Values estimated by a neural network for known or invented materials (not calculations).

Calculations on 1L germanium monosulfide on a palladium(110) electrode with ML-r2SCAN+rVV10 yield a work of adhesion W_adh for rigid separation of 3.46 J/m².
With ML-r²SCAN, we obtain for Ru2MoMn (Fm-3m) a plasma frequency of 3.64 eV.
With ML-RPBE, we obtain for a (100) slab of tetragonal TlAgTe₂ (P4/nmm, #129) an energy of adsorption of NH (GGA-RPBE) of 1.66 eV.
With ML-HSE06, we obtain for a substitutional lanthanum impurity at the zinc site in orthorhombic ZnSnO₂ (Pca2₁, #29) (remark: further charges may be stable) a (+/0) thermodynamic transition level above the valence band edge of 2.56 eV.